ML estimates for possibly hypothetical materials (not calculations)

GaHf9Ge4 in I4/mcm, (103)-oriented surface by ML-GGA-PBEsol → work function 3.86 eV
BeCu/Ge (111) Schottky junction by ML-r²SCAN with HSE06 band edges (remark: this method failed a lab check) → electron barrier 0.64 eV
Ca3BN3 (110) [P4/mmm] covered by TaMoN (001) [P4/nmm] by ML-r²SCAN+rVV10 with HSE06 band edges (remark: this method failed a lab check) → electron barrier -0.08 eV
CuRh2Hf3 in P4/mmm by ML-r²SCAN → estimated band gap 0.00 eV